Surrogate-model predictions

{"formula": "GaP", "sg": "F-43m", "case": "W on the Ga site paired with a Ga vacancy with charge 0, zinc-blende", "xc": "ML-r2SCAN", "migration barrier [eV]": 2.43}